According to ML-HSE06 + spin-orbit coupling, the In0.25Ga0.75As0.0625Sb0.9375/AlSb interface, pseudomorphic on Zn0.125Cd0.875Se(001) (remark: this method failed a lab check) has a conduction-band offset (AlSb minus In0.25Ga0.75As0.0625Sb0.9375) of 0.43 eV.